Machine-learning estimates, not calculations

A nitrogen–carbon defect pair (N_O–C_Mg) in cubic magnesium monoxide in Fm3̄m, cubic was studied in estimated HSE06 hybrid DFT, where its binding energy of the complex (neutral pair from neutral constituents, > 0 is attractive) equals 4.33 eV.
Within estimated HSE06 hybrid DFT, a zinc–zinc defect pair (Znᵢ–Znᵢ) in wurtzite zinc monoxide is found to have a binding energy of the complex (Znᵢ⁺² + Znᵢ⁺² + 2 e⁻ -> (Znᵢ–Znᵢ)⁺², > 0 is attractive) of -0.53 eV.
Within ML-predicted HSE06 hybrid DFT, a zirconium–phosphorus defect pair (Zr_Si–P_Si) in β-trisilicon tetranitride is found to have a binding energy of the complex (neutral pair from neutral constituents, > 0 is attractive) of 1.32 eV.
Sr on La's site next to interstitial Fe in hexagonal La2O3 in P-3m1 was studied in surrogate HSE06 hybrid DFT, where its binding energy of the complex (EF at midgap, > 0 is attractive) equals 0.33 eV.